Surrogate-model predictions

I4/mcm Fe2B(001) grown on Pna21 CdP2(010) | ML-estimated r2SCAN+rVV10 (remark: this method failed a lab check: work of separation) | W_sep: 2.56 J/m^2
TiAl(101) on SiO2(001) (α-cristobalite structure) | ML-estimated r2SCAN+rVV10 (remark: this method failed a lab check: a work of adhesion's change between two substrates) | W_sep: 2.42 J/m^2
P-3m1 Zr5Te6(10-10) grown on P21/m TaSe3(10-1) | ML-estimated r2SCAN+rVV10 | W_sep: 0.37 J/m^2
Pm-3m HfRu(100) on P4/nmm LaSF(001) | ML-estimated r2SCAN+rVV10 (remark: this method failed a lab check: work of separation) | W_sep: 2.08 J/m^2
P21/m Ir4Si5(10-1) grown on P63/mmc MnTe(0001) | ML-estimated r2SCAN+rVV10 (remark: this method failed a lab check: work of separation) | W_sep: 1.23 J/m^2
P6/mmm MgB2(10-11) on Pm-3m KMgH3(110) | ML-estimated r2SCAN+rVV10 (remark: this method failed a lab check: work of separation) | W_sep: 1.42 J/m^2
F-43m GaP(110) grown on Pnnm InS(010) | ML-estimated r2SCAN+rVV10 | W_sep: 1.28 J/m^2
Tl(0001) on ZnWO4(010) (wolframite structure) | ML-estimated r2SCAN+rVV10 (remark: this method failed a lab check: a work of adhesion's change between two substrates) | W_sep: 0.5 J/m^2
Fm-3m RbCl(100) grown on P4/nmm BaHBr(001) | ML-estimated r2SCAN+rVV10 | W_sep: 0.34 J/m^2
Pm-3m LaB6(111) grown on P63/mmc Re(0001) | ML-estimated r2SCAN+rVV10 | W_sep: 3.31 J/m^2
Pm-3m HfRu(110) on Pm-3m TbMg(110) | ML-estimated r2SCAN+rVV10 | W_sep: 2.93 J/m^2
P-6m2 NbN(10-10) grown on Im-3m Fe(100) | ML-estimated r2SCAN+rVV10 | W_sep: 3.96 J/m^2
Im-3m Na(110) grown on P-3m1 TiSe2(0001) | ML-estimated r2SCAN+rVV10 | W_sep: 1.19 J/m^2
Pm-3m TiTc(111) on Pm-3m VTc(100) | ML-estimated r2SCAN+rVV10 | W_sep: 5.66 J/m^2
Fd-3m MgIn2S4(100) grown on Fd-3m C(100) | ML-estimated r2SCAN+rVV10 | W_sep: 3.11 J/m^2
P-3m1 NiTe2(0001) grown on I-42m V3S(110) | ML-estimated r2SCAN+rVV10 | W_sep: 1.72 J/m^2
R-3 Mo3Te4(01-12) grown on Fm-3m YN(100) | ML-estimated r2SCAN+rVV10 (remark: this method failed a lab check: work of separation) | W_sep: 0.58 J/m^2
P63/mcm Zr5Si3(0001) on Cmcm Pd3Te2(021) | ML-estimated r2SCAN+rVV10 | W_sep: 3.82 J/m^2
Be(0001)/YTaO4(−111) (M′-fergusonite structure) interface | ML-estimated r2SCAN+rVV10 (remark: this method failed a lab check: a work of adhesion's change between two substrates) | W_sep: 0.94 J/m^2
P63/mmc Zr(0001) grown on F-43m AlP(100) | ML-estimated r2SCAN+rVV10 (remark: this method failed a lab check: work of separation) | W_sep: 2.97 J/m^2
Pm-3m MgPd(111) on P63/mmc Ru(10-10) | ML-estimated r2SCAN+rVV10 | W_sep: 3.44 J/m^2
Cccm SrGa2Te4(010) on P63/mmc MoSe2(0001) | ML-estimated r2SCAN+rVV10 | W_sep: 0.31 J/m^2
Pm-3m ErMg(100) on Fddd BaAu2P4(001) | ML-estimated r2SCAN+rVV10 (remark: this method failed a lab check: work of separation) | W_sep: 2.92 J/m^2
Fm-3m InTe(111) grown on I4/mmm Gd2BiO2(101) | ML-estimated r2SCAN+rVV10 | W_sep: 0.72 J/m^2
P63/mmc PtSn(10-11) grown on R-3m Sr2NI(0001) | ML-estimated r2SCAN+rVV10 (remark: this method failed a lab check: work of separation) | W_sep: 0.43 J/m^2
Pm-3m RuAl(100) grown on Pmmn TaNi3(001) | ML-estimated r2SCAN+rVV10 | W_sep: 4.83 J/m^2
I4/mmm K2HgO2(001) grown on R-3m NaInS2(10-14) | ML-estimated r2SCAN+rVV10 | W_sep: 0.47 J/m^2
P-3m1 Co2AlSi2(11-20) grown on Pm-3m HoHg(111) | ML-estimated r2SCAN+rVV10 | W_sep: 2.63 J/m^2
P4/mmm PdHg(101) grown on Pnma Li3PO4(100) | ML-estimated r2SCAN+rVV10 (remark: this method failed a lab check: work of separation) | W_sep: 0.54 J/m^2
P42/mnm CrO2(100) grown on Im-3m Na(110) | ML-estimated r2SCAN+rVV10 | W_sep: 2.25 J/m^2
Pm-3m MgAu(100) grown on Fm-3m LiI(100) | ML-estimated r2SCAN+rVV10 (remark: this method failed a lab check: work of separation) | W_sep: 0.45 J/m^2
Pnma Pt3Ge2(100) grown on Pm-3m TbZn(110) | ML-estimated r2SCAN+rVV10 | W_sep: 3.43 J/m^2